A fitted model's guesses for materials that may not exist (not first-principles results).

crystal	functional	remark	work of interfacial separation per unit area [J/m2]
RuAl(110)/InTaO4(010) (wolframite structure) interface	ML-r2SCAN+rVV10	this method failed a lab check	1.70
Ni(111) on LaScO3(100) (orthorhombic perovskite structure)	ML-r2SCAN+rVV10	this method failed a lab check	1.58
RuAl(110)/Pd2Si(11−21) (Fe2P structure) interface	ML-r2SCAN+rVV10	this method failed a lab check	3.56
Al(001)/Ta2B(101) (CuAl2 structure) interface	ML-r2SCAN+rVV10	this method failed a lab check	3.83
Be(0001) on W-ended WC(0001) (tungsten carbide structure)	ML-r2SCAN+rVV10	this method failed a lab check	4.52
Pb(001)/TaB(101) (CrB structure) interface	ML-r2SCAN+rVV10	this method failed a lab check	1.79
Mg(0001)/VN(001) (rock salt structure) interface	ML-r2SCAN+rVV10	this method failed a lab check	1.27
Al(111)/YAlO3(100) (orthorhombic perovskite structure) interface	ML-r2SCAN+rVV10	this method failed a lab check	1.23
TiN(001) on HfO2(101) (tetragonal zirconia structure)	ML-r2SCAN+rVV10	this method failed a lab check	1.44
RuAl(110)/Si-terminated Mo5Si3(110) (W5Si3 structure) interface	ML-r2SCAN+rVV10	this method failed a lab check	3.89
Ba(110)/PdSi(011) (MnP structure) interface	ML-r2SCAN+rVV10	this method failed a lab check	2.15
Ca(111)/Ta2O5(110) (B-type pentoxide structure) interface	ML-r2SCAN+rVV10	this method failed a lab check	2.14
Sn(100)/TaSi2(11−21) (C40 structure) interface	ML-r2SCAN+rVV10	this method failed a lab check	1.79
Au(001)/Nb2O5(110) (B-type pentoxide structure) interface	ML-r2SCAN+rVV10	this method failed a lab check	0.72
Pd(111)/Ta-terminated Ta2AlC(0001) (211 MAX structure) interface	ML-r2SCAN+rVV10	this method failed a lab check	5.67
Sb(0001)/Al-terminated Ti3AlC2(0001) (312 MAX structure) interface	ML-r2SCAN+rVV10	this method failed a lab check	0.84
RuAl(110)/SiC(110) (zinc blende structure) interface	ML-r2SCAN+rVV10	this method failed a lab check	3.61
Sb(0001) on B-ended W2B(001) (CuAl2 structure)	ML-r2SCAN+rVV10	this method failed a lab check	1.08
Ni(001)/ZnF2(110) (rutile structure) interface	ML-r2SCAN+rVV10	this method failed a lab check	1.00
AgMg(110)/YSi(111) (CrB structure) interface	ML-r2SCAN+rVV10	this method failed a lab check	1.73
Sb(0001) on ZrSiO4(100) (zircon structure)	ML-r2SCAN+rVV10	this method failed a lab check	0.35
Ta(110)/TiSi-terminated Ti5Si3(0001) (Mn5Si3 structure) interface	ML-r2SCAN+rVV10	this method failed a lab check	4.31
La(111)/ZnAl2O4(001) (spinel structure) interface	ML-r2SCAN+rVV10	this method failed a lab check	1.59
Pd(001)/HfSiO4(100) (zircon structure) interface	ML-r2SCAN+rVV10	this method failed a lab check	1.08
Ir(111)/V2O5(001) (shcherbinaite structure) interface	ML-r2SCAN+rVV10	this method failed a lab check	0.81
Pt(111) on RuSi(110) (caesium chloride structure)	ML-r2SCAN+rVV10	this method failed a lab check	4.24
Pb(001)/GeO2(101) (rutile structure) interface	ML-r2SCAN+rVV10	this method failed a lab check	0.85
Sr(111)/C(111) (diamond structure) interface	ML-r2SCAN+rVV10	this method failed a lab check	1.43
NiAl(110)/Pt2Si(112) (ThH2 structure) interface	ML-r2SCAN+rVV10	this method failed a lab check	3.15
Sn(100)/Pt2Si(101) (ThH2 structure) interface	ML-r2SCAN+rVV10	this method failed a lab check	1.93
La(111) on W2C(111) (ζ-Fe2N structure)	ML-r2SCAN+rVV10	this method failed a lab check	3.23
Mo(110)/Ta2O5(100) (B-type pentoxide structure) interface	ML-r2SCAN+rVV10	this method failed a lab check	1.96